compound; theory; remark; EWF [eV]
a-HfO₂ with a Nb₃Bi metal gate; ML-r2SCAN; "a learned potential made the glass; this method failed a lab check"; 3.97